Surrogate-model predictions

formula & space group & case & theory & remark & result \\
\hline
monoclinic HfO2 & P21/c & first-neighbour pair formed by an interstitial N atom and interstitial F & ML-estimated HSE06 & shallow levels aren't counted & energy of the +2/+1 transition below the conduction band bottom 4.25 eV \\
β-SiC & - & vacancy of Si next to interstitial Ni & estimated HSE06 & shallow levels aren't counted & transition level below conduction band (0/-1) 0.68 eV \\
wurtzite GaN & P63mc & Ge replacing a Ga atom paired with a Li_i interstitial & surrogate HSE06 & shallow levels aren't counted & ε(+2/0) measured down from the conduction band edge 0.01 eV \\